- C₆H₄BrNO (P2₁/c, No. 14): ML-HSE06 hybrid DFT electronic dielectric constant 3.13
- Co4InAl3N8 (P3121): ML-HSE06 hybrid DFT electronic dielectric constant 7.43
- RbAuPuS₃ (F222, No. 22): ML-r2SCAN meta-GGA r2SCAN-calculated ε_inf 7.20
- La₄V₁₂As₆O₄₅ (P1, No. 1): ML-HSE06 hybrid DFT electronic dielectric constant 3.77